Machine-learning estimates, not calculations

| crystal | method | remark | result |
|---|---|---|---|
| CoSi (100) deposited on LiCl (100) | ML-r2SCAN+rVV10 | this method failed a lab check: work of separation | ideal work of separation (W_sep) 0.35 J/m² |
| Cr₃C₂ (001) deposited on Ru₂B₃ (101̄0) | ML-r2SCAN+rVV10 | - | ideal work of separation (W_sep) 5.19 J/m² |
| HoMg (110) deposited on NbSe₂ (0001) | ML-r2SCAN+rVV10 | - | ideal work of separation (W_sep) 2.23 J/m² |
| body-centered cubic W (110) deposited on PdCoO₂ (011̄2) | ML-r2SCAN+rVV10 | - | ideal work of separation (W_sep) 3.77 J/m² |
| Fm-3m Al(100) on Pnma Ni2Si(101) | ML-r2SCAN+rVV10 | - | ideal work of separation (W_sep) 3.28 J/m² |
| Pm-3m TmTl(110) on P63/mmc Ru(0001) | ML-r2SCAN+rVV10 | - | ideal work of separation (W_sep) 3.42 J/m² |
| Zr₂Se (010) deposited on Nb₃Pt (111) | ML-r2SCAN+rVV10 | - | ideal work of separation (W_sep) 3.67 J/m² |
| Ba₂MgWO₆ (110) deposited on InP (110) | ML-r2SCAN+rVV10 | - | ideal work of separation (W_sep) 0.72 J/m² |
| TiSi₂ (111) [Fddd] deposited on Sr₂TiO₄ (001) | ML-r2SCAN+rVV10 | this method failed a lab check: work of separation | ideal work of separation (W_sep) 1.22 J/m² |
| R-3m Sb(0001) on Pm-3m TbHg(110) | ML-r2SCAN+rVV10 | - | ideal work of separation (W_sep) 1.3 J/m² |
| PtIn₂ (110) deposited on Pd₂Si (0001) | ML-r2SCAN+rVV10 | - | ideal work of separation (W_sep) 2.37 J/m² |
| I4/mmm In(001) on Pm-3m BaSnO3(110) | ML-r2SCAN+rVV10 | this method failed a lab check: work of separation | ideal work of separation (W_sep) 1.09 J/m² |
| NiTe₂ (0001) deposited on MgAu (100) | ML-r2SCAN+rVV10 | - | ideal work of separation (W_sep) 1.49 J/m² |
| monoclinic BiVO₄ (010) deposited on Cs₂PbCl₆ (100) | ML-r2SCAN+rVV10 | - | ideal work of separation (W_sep) 0.21 J/m² |
| AgAlSe₂ (101) deposited on InSe (0001) [P6₃/mmc] | ML-r2SCAN+rVV10 | - | ideal work of separation (W_sep) 0.2 J/m² |
| I4/mmm TiAl3(001) on P63/mcm Ti5Si3(0001) | ML-r2SCAN+rVV10 | - | ideal work of separation (W_sep) 3.34 J/m² |
| Ag (110) deposited on InGaO₃ (0001) | ML-r2SCAN+rVV10 | this method failed a lab check: work of separation | ideal work of separation (W_sep) 0.91 J/m² |
| ScS (100) deposited on Pt₅Se₄ (001) | ML-r2SCAN+rVV10 | - | ideal work of separation (W_sep) 1.67 J/m² |
| Ta₂C (0001) deposited on Pt₃Si (110) | ML-r2SCAN+rVV10 | - | ideal work of separation (W_sep) 5.64 J/m² |
| PrCuS₂ (001) deposited on KLaO₂ (0001) | ML-r2SCAN+rVV10 | - | ideal work of separation (W_sep) 0.39 J/m² |
| FeAl₃Si₂ (100) deposited on Zr (101̄1) | ML-r2SCAN+rVV10 | - | ideal work of separation (W_sep) 3.51 J/m² |
| Sr(111) on IrO2(100) (rutile structure) | ML-r2SCAN+rVV10 | this method has passed no lab check, and failed one on pairs that react | separation work 3.93 J/m² |
| HoS (100) deposited on TlCl (100) | ML-r2SCAN+rVV10 | this method failed a lab check: work of separation | ideal work of separation (W_sep) 0.54 J/m² |
| Co (0001)/VC (001) (rock salt structure) | ML-r2SCAN+rVV10 | this method has passed no lab check, and failed one on pairs that react | separation work 3.45 J/m² |